Surrogate-model predictions for known or invented materials

[ML-hybrid DFT (HSE06)] ordered Li4Hf0.5Zr0.5IrO6 [No. 2]: predicted electronic band gap = 1.36 eV
[ML-hybrid DFT (HSE06)] K3Na3CdBr8 [No. 54]: predicted electronic band gap = 4.53 eV
[ML-hybrid DFT (HSE06)] Pb8GeTe4Se3 [R-3m]: predicted electronic band gap = 0.34 eV
[ML-hybrid DFT (HSE06)] NH4CdCl3-type rubidium lead triiodide: predicted electronic band gap = 3.17 eV
[ML-GW (G₀W₀@r2SCAN)] Ba3Sc6SiTe10Se4 [No. 189]: predicted electronic band gap = 1.41 eV
[ML-hybrid DFT (HSE06)] Ti2VO6 [No. 136]: predicted electronic band gap = 2.58 eV
[ML-hybrid DFT (HSE06)] Tl12CdGe3Br12Cl8 [P2]: predicted electronic band gap = 2.73 eV
[ML-hybrid DFT (HSE06)] Sr4In2ReMoN8 [No. 1]: predicted electronic band gap = 1.07 eV
[ML-hybrid DFT (HSE06)] K2ZnCoF6 [I4mm]: predicted electronic band gap = 4.97 eV
[ML-hybrid DFT (HSE06)] Ag3Bi3SnS8 [No. 166]: predicted electronic band gap = 0.87 eV
[ML-hybrid DFT (HSE06)] Co2Yb(BO3)2 [No. 12]: predicted electronic band gap = 1.20 eV
[ML-hybrid DFT (HSE06)] Ba2N2S [No. 15]: predicted electronic band gap = 1.22 eV